These notes report only estimates from a machine-learned model of what the named methods would give, not calculations or measurements. Some random noise has been added.

Evaluating the segregation energy (energy change on moving the dopant from inside the semiconductor to its most stable interface site) for the Ta (bcc)/Ge(111) heterointerface hosting Ru at an interstitial site (remark: an idealized interface) with ML-estimated r2SCAN gives about -1.96 eV.
In the ML-estimated r2SCAN description of the RuZn3/Si(001) heterointerface hosting the Ni interstitial (remark: an idealized interface), the segregation energy is -1.6 eV.
In the ML-estimated r2SCAN description of interstitial N at the junction of amorphous Hf0.5Zr0.5O1.45N0.36 and Si(001) (remark: an idealized interface; a learned potential made the glass), the interface segregation energy (referenced to the dopant inside the semiconductor, negative if the best interface site attracts it) is about -1.57 eV.
For B on a host lattice site at the interface that SiGe(110) forms with CoSi (remark: an idealized interface), we find the ML-estimated r2SCAN dopant segregation energy (best interface site relative to the semiconductor interior, negative if the interface is preferred) to be -0.6 eV.
Evaluating the best-site segregation energy for a substitutional S atom at the interface between Nb and Ge(001) (remark: an idealized interface) with ML-estimated r2SCAN gives -3.8 eV.
For one Mo atom in an interstitial position where MoN meets Si(001) (remark: an idealized interface), we find the ML-estimated r2SCAN dopant segregation energy to be -1.1 eV.
Entry for one Sn atom in place of a host Si atom where amorphous SiO1.22N0.52 meets Si(001) (remark: an idealized interface; a learned potential made the glass): ML-estimated r2SCAN interfacial segregation energy (energy at the preferred interface site, taking the semiconductor interior as zero) = -0.6 eV.
The value we adopt for the ML-estimated r2SCAN segregation energy (energy change on moving the dopant from inside the semiconductor to its most stable interface site) of substitutional Sb at the interface of Si(001) with an overlayer of ScNiSi (remark: an idealized interface) is -0.5 eV.
The entry for the Ga_Ge substitutional defect at the interface between Hf and Ge(001) (remark: an idealized interface) records the ML-estimated r2SCAN segregation energy (best interface site versus semiconductor bulk, negative values favour pile-up) as -0.7 eV.
According to ML-estimated r2SCAN, the segregation energy (energy change on moving the dopant from inside the semiconductor to its most stable interface site) for one Ru atom in an interstitial position at the boundary between Si(001) and a film of Y5Ge3 (remark: an idealized interface) equals about -2.1 eV.
The ML-estimated r2SCAN prediction for the bulk-to-interface transfer energy (dopant energy at the best interface site minus that in the semiconductor) of Hf2Pd (relaxed from COD 1522586) on Si(001) with interstitial Co at the interface (remark: an idealized interface) is -1.67 eV.
For reference, the ML-estimated r2SCAN energy of segregation (dopant at the optimal interface site minus dopant in the semiconductor) for an interface between PdSi (MnP type) and Ge(111) containing interstitial B (remark: an idealized interface) is about -3.01 eV.
The segregation energy that ML-estimated r2SCAN assigns to the Ta5Si3/SiGe(001) heterointerface hosting a substitutional Mg atom (remark: an idealized interface) is -1.52 eV.
ML-estimated r2SCAN puts the segregation energy for C at an interstitial site at the interface of Ge(001) with an overlayer of Nb (remark: an idealized interface) at -3.17 eV.
When an interstitial Hf atom at the interface between La5Si3 and Si(001) (remark: an idealized interface) is treated with ML-estimated r2SCAN, the segregation energy (energy change on moving the dopant from inside the semiconductor to its most stable interface site) is -1.4 eV.
As for W at an interstitial site at the interface that SiGe(001) forms with Sc3CoC4 (remark: an idealized interface), the segregation energy per atom (most stable interface position minus a position inside the semiconductor) with ML-estimated r2SCAN comes out at about -2.4 eV.
